* Cu5AgAu4 in P4/mmm: ML-r2SCAN longitudinal elastic wave velocity (vl) 3.71 km s⁻¹
* Y3ScH2IrO10 in P2_1/m: ML-r2SCAN longitudinal elastic wave velocity (vl) 6.24 km s⁻¹
* LaGa4In6 in I-42m: ML-r2SCAN longitudinal elastic wave velocity (vl) 3.17 km s⁻¹
* Ti2VPd in P4/mmm: ML-r2SCAN longitudinal elastic wave velocity (vl) 5.59 km s⁻¹
* Mg5Te3O14 in Cmce: ML-r2SCAN longitudinal elastic wave velocity (vl) 7.19 km s⁻¹
* AuRuPdIn in F-43m: ML-r2SCAN longitudinal elastic wave velocity (vl) 4.27 km s⁻¹
* MnSiBr2F5 in C2221: ML-r2SCAN+U longitudinal elastic wave velocity (vl) 3.24 km s⁻¹
* Ta3V2Te15Pt3W in C2/m: ML-r2SCAN+rVV10 longitudinal elastic wave velocity (vl) 2.81 km s⁻¹